The neutral point defect V_S in Ti3MoAs2S6 (P21/c) (S-rich conditions) was studied in ML-r²SCAN+D4, where its defect formation enthalpy ΔH_f equals 2.35 eV.

A neutral O vacancy in Ra3Sb2O9 (R-3m) (O-rich) was studied in ML-DFT-r2SCAN, where its defect formation enthalpy ΔH_f equals -0.02 eV.

The neutral point defect V_Hg in Ag2HgSnTe4 (I-4) (Hg-rich conditions) was studied in ML-r²SCAN+rVV10, where its defect formation enthalpy ΔH_f equals 1.09 eV.

The neutral point defect V_Sm in LaSmGaSe (P-3m1) (Sm-rich conditions) was studied in ML-DFT-r2SCAN, where its defect formation enthalpy ΔH_f equals 3.19 eV.

Within ML-DFT-r2SCAN, a neutral O vacancy in C3H8ClNO2 (P21/c) (O-rich) is found to have a defect formation enthalpy ΔH_f of 2.72 eV.

Within ML-DFT-r2SCAN, a neutral Sr vacancy in Sr3TaN4 (Cmmm) (Sr-rich) is found to have a defect formation enthalpy ΔH_f of 4.12 eV.

A neutral Ni vacancy in Y3Ni6Pb5 (Immm) (Ni-rich) was studied in ML-DFT-r2SCAN, where its defect formation enthalpy ΔH_f equals 0.04 eV.

Within ML-DFT-r2SCAN, a neutral Sr vacancy in SrPtNi (P213) (Sr-rich) is found to have a defect formation enthalpy ΔH_f of 2.96 eV.